Properties predicted by machine learning for real and hypothetical materials:

* BaMnSc2Te5 in Pnnm: ML-r²SCAN+U+rVV10 magnetisation μ_0M 0.000 T